compound	symmetry	method	photovoltaic efficiency limit of a 0.5 μm film from direct optical transitions [%]
O8PbSe2Tl2	#166	ML-r2SCAN shifted to the HSE06 gap+SOC	0.0